Machine-learning estimates, not calculations

compound & system & theory & complex binding energy with E_F at the conduction band's bottom [eV] \\
\hline
B4 ZnO & Ti on the Zn site paired with a Mn interstitial & ML-predicted HSE06 & 0.52 \\